According to ML-r²SCAN+U, the (100) surface plane of CoGa2BaO5 (Pnma) has a predicted electronic band gap of the surface of 2.28 eV. According to ML-r²SCAN, Ta2Te4RhW3 (C2/c) has a 11 component of the elastic stiffness tensor in Voigt notation of 103 GPa. At the ML-r²SCAN level, Al3AuY3 (C2/m) shows an imaginary dielectric function ε_2 (interband only) at 3 eV of 8.6. According to ML-r²SCAN, Sn4CuPt3Zr4 (P-43m) has a cohesive energy per atom of 5.66 eV/atom.